Crystal  Symmetry  System  Functional  Surface energy [J/m²]
CoGeRh  Cmcm  (0 0 1) surface  ML-DFT (r2SCAN)  1.56